# ML estimates for known or invented materials

| formula | method | remark | Young's modulus [GPa] |
|---|---|---|---|
| non-crystalline 87.6SiO2–10.7Al2O3–1.7B2O3 (mol%) | ML-r2SCAN+rVV10 | a learned potential made the glass | 71 |
| amorphous Zn59Zr21Ga11In9 oxide | ML-r2SCAN+rVV10 | a learned potential made the glass | 103 |
| non-crystalline 37Nb2O5–63ZrO2 (mol%) | ML-r2SCAN+rVV10 | a learned potential made the glass | 99 |
| non-crystalline 55ZrO2–19MgO–14WO3–12TeO2 (mol%) | ML-r2SCAN+rVV10 | a learned potential made the glass | 99 |